Within an ML model of the study of a defect (r²SCAN, against HSE06's band edges, with one trapped carrier's self-interaction removed), thallium on the neodymium site in NdS2 (space group P21/c, monoclinic) (remark: further charges may be stable) is found to have a defect's formation energy in mid-gap, under the growth that favours it of 0.83 eV.
Within ML-HSE06, interstitial N in Mg2InTaN4 (space group Pmn21) (remark: further charges may be stable) is found to have a transition level above valence band (+1/0) of 1.24 eV.